Machine-learning estimates, not calculations

When As on Cu's site next to S on O's site in Cu2O (space group Pn-3m) is calculated with estimated HSE06 (remark: shallow levels aren't counted), the (+1/0) thermodynamic transition level above the valence band edge is 1.03 eV.
When the bromine-zirconium pair (BrO–ZrGe) in argutite (germanium dioxide) is calculated with surrogate HSE06 (remark: shallow levels aren't counted), the (+2/+1) thermodynamic transition level above the valence band edge is 0.23 eV.
When P on Hf's site next to interstitial F in HfO2 (space group Pca21) is calculated with ML-HSE06 (remark: shallow levels aren't counted), the (−4/−6) thermodynamic transition level above the valence band edge is 6.01 eV.
When the gallium-tin pair (GaZr–SnZr) in monoclinic zirconia (space group P21/c) is calculated with surrogate HSE06 (remark: shallow levels aren't counted), the (+1/0) thermodynamic transition level above the valence band edge is 0.59 eV.
When a complex of a strontium substitutional on indium and interstitial vanadium in monoclinic InGaZnO4 (IGZO) (space group P2/m) (long-range-ordered alloy) is calculated with ML-HSE06 (remark: shallow levels aren't counted), the (+2/+1) thermodynamic transition level above the valence band edge is 2.2 eV.
When the carbon-sodium pair (C_N–Na_i) in wurtzite gallium nitride (space group P63mc) is calculated with surrogate HSE06 (remark: shallow levels aren't counted), the (+1/0) thermodynamic transition level above the valence band edge is 0.33 eV.
We ran ML-predicted HSE06 on the hydrogen-oxygen pair (H_i–O_i) in zinc-blende gallium arsenide (space group F-43m) (remark: shallow levels aren't counted) and found that its (+1/−1) thermodynamic transition level above the valence band edge is 1 eV.
We ran ML-predicted HSE06 on the manganese-scandium pair (MnAl–ScAl) in wurtzite aluminum nitride (space group P63mc) (remark: shallow levels aren't counted) and found that its acceptor ionization energy (0/−1) is 2.34 eV.
When Cl on S's site next to Zr on W's site in 2H-WS2 (space group P63/mmc) is calculated with ML-estimated HSE06 (remark: shallow levels aren't counted), the acceptor ionization energy (0/−1) is 0.08 eV.
When the gallium-nitrogen pair (Ga_O–N_i) in ceria (CeO2) is calculated with ML-predicted HSE06 (remark: shallow levels aren't counted), the (−1/−2) thermodynamic transition level above the valence band edge is 2.97 eV.
We ran surrogate HSE06 on the silicon-copper pair (Si_Al–Cu_i) in alpha-alumina (remark: shallow levels aren't counted) and found that its (+3/+2) thermodynamic transition level above the valence band edge is 2.28 eV.
When the germanium-manganese pair (Ge_Si–Mn_i) in beta-silicon nitride (space group P63/m) is calculated with ML-predicted HSE06 (remark: shallow levels aren't counted), the (−1/−2) thermodynamic transition level above the valence band edge is 4.98 eV.
When the potassium-vacancy pair (KBe–VO) in wurtzite beryllium oxide (space group P63mc) is calculated with ML-HSE06 (remark: shallow levels aren't counted), the (+1/0) thermodynamic transition level above the valence band edge is 5.19 eV.
We ran surrogate HSE06 on Ca on Mg's site next to interstitial H in MgO (space group Fm-3m) (remark: shallow levels aren't counted) and found that its (+1/−1) thermodynamic transition level above the valence band edge is 4.76 eV.
When the carbon-lithium pair (CO–LiLa) in hexagonal lanthanum oxide is calculated with ML-HSE06 (remark: shallow levels aren't counted), the (+4/+2) thermodynamic transition level above the valence band edge is 2.79 eV.
We ran ML-HSE06 on the carbon-antimony pair (CF–SbCa) in fluorite calcium fluoride (remark: shallow levels aren't counted) and found that its acceptor ionization energy (0/−1) is 5.79 eV.
When the molybdenum-copper pair (Mo_Ga–Cu_i) in β-gallium oxide (space group C2/m) is calculated with surrogate HSE06 (remark: shallow levels aren't counted), the (+1/−1) thermodynamic transition level above the valence band edge is 4.07 eV.
When the lutetium-lithium pair (Lu_Ti–Li_i) in rutile titanium dioxide is calculated with surrogate HSE06 (remark: shallow levels aren't counted), the (+1/0) thermodynamic transition level above the valence band edge is 0.36 eV.
When As on Si's site next to interstitial C in zinc-blende SiGe (space group F-43m) (an ordered alloy) is calculated with ML-HSE06 (remark: shallow levels aren't counted), the acceptor ionization energy (0/−1) is 0.66 eV.
We ran estimated HSE06 on the germanium-tantalum pair (GeSn–TaSn) in rutile tin dioxide (remark: shallow levels aren't counted) and found that its (+2/+1) thermodynamic transition level above the valence band edge is 0.05 eV.
When the arsenic-oxygen pair (As_In–O_i) in bixbyite indium oxide (space group Ia-3) is calculated with ML-estimated HSE06 (remark: shallow levels aren't counted), the (+2/0) thermodynamic transition level above the valence band edge is 1.64 eV.
We ran surrogate HSE06 on a complex of a beryllium substitutional on silicon and a vanadium substitutional on silicon in 4H-silicon carbide (remark: shallow levels aren't counted) and found that its (−1/−2) thermodynamic transition level above the valence band edge is 1.96 eV.
We ran ML-HSE06 on the nitrogen-rhenium pair (NO–ReTi) in tetragonal strontium titanate (space group I4/mcm) (remark: shallow levels aren't counted) and found that its (+7/+6) thermodynamic transition level above the valence band edge is 1.13 eV.
When the manganese-sodium pair (Mn_i–Na_i) in diamond cubic silicon (space group Fd-3m) is calculated with ML-estimated HSE06 (remark: shallow levels aren't counted), the (+1/0) thermodynamic transition level above the valence band edge is 1.06 eV.